About these data: all values are estimated by a machine-learned model of the named method and are neither calculated nor measured. Some random noise has been added.

The ML-predicted r²SCAN number for the work of separation (relaxed separated slabs minus the joined interface, per unit area, with the impurity on its preferred side) of an interface holding 13.5 C atoms per square nanometre between ruthenium(0001) and Hf-ended hafnium diboride (0001) (aluminium diboride structure) (remark: not checked against measurements) is about 3.75 J/m2.
Within the ML-predicted r2SCAN+rVV10 approximation, the relaxed separation work for the titanium nitride (001)/B-ended ditantalum boride (001) (CuAl2 structure) interface after the addition of B impurities at 8.2e14 cm⁻² (remark: this method has passed no lab check, and failed one on pairs that react) takes the value 2.7 J/m2.
The relaxed separation work (lower of the values for leaving the impurity on the film or on the substrate) for gold(001) on C-ended tungsten carbide (0001) (tungsten carbide structure) with Si at a dose of 6.8e14 cm^-2 trapped beneath the film (remark: not checked against measurements), according to ML-predicted r²SCAN, is 1.61 J/m2.
For the relaxed work of separation (impurity left on the energetically preferred surface) for silver(111) on Ta-ended tantalum nitride (0001) (tungsten carbide structure) with C at 11.5 atoms per nm² where the two meet (remark: this method has passed no lab check, and failed one on pairs that react), the ML-predicted r2SCAN+rVV10 value is 1.14 J/m2.
The work of separation (relaxed separated slabs minus the joined interface, per unit area, with the impurity on its preferred side) obtained with ML-predicted r²SCAN for gold(111) on strontium molybdate (001) (scheelite structure) with 0.73 ML of F trapped beneath the film (remark: not checked against measurements) is 0.59 J/m2.
Based on ML-predicted r2SCAN+rVV10, the work of adhesion (energy per area to part the interface into relaxed surfaces, leaving the impurity where the energy is lower) for the vanadium(110)/V-ended vanadium aluminum carbide (0001) (211 MAX structure) stack with H impurities at 1.2e15 cm⁻² between the layers (remark: this method has passed no lab check, and failed one on pairs that react) is estimated at 3.95 J/m2.
With the ML-predicted r2SCAN+rVV10 functional, the work of separation for the interface between gold(001) and lithium tantalate (10-10) (lithium niobate structure) containing 5.0e14 atoms/cm² of Cr (remark: this method failed a lab check: a work of adhesion's change between two substrates) works out to 1.3 J/m2.
Next is bismuth(0001) in contact with zirconia(001) (baddeleyite structure) across an interface containing a sheet density of 1.2e15 Cl atoms per cm² (remark: this method failed a lab check: a work of adhesion's change between two substrates), where ML-predicted r2SCAN+rVV10 puts the relaxed work of separation (cost per unit area of detaching the film, with the impurity on the more favourable face) at about 0.3 J/m2.
ML-predicted r²SCAN relaxed separation energy per unit area for the indium(101)/MoSi-ended trimolybdenum silicide (001) (A15 structure) stack with Zr at a coverage of 0.92 ML between the layers (remark: not checked against measurements): about 2.6 J/m2.
The ML-predicted r2SCAN+rVV10 result for the relaxed work of separation (impurity left on the energetically preferred surface) of an overlayer of tungsten(110) on yttrium fluoride (001) (β-YF3 structure) with 6.9e14 H atoms per square centimetre at the buried interface (remark: this method failed a lab check: a work of adhesion's change between two substrates) is about 0.59 J/m2.
The relaxed separation energy per unit area obtained with ML-predicted r2SCAN+rVV10 for the interface between silver(001) and Al-ended Ti2AlN(0001) (211 MAX structure) containing 1.3e15 S atoms per square centimetre (remark: this method has passed no lab check, and failed one on pairs that react) is about 0.70 J/m2.
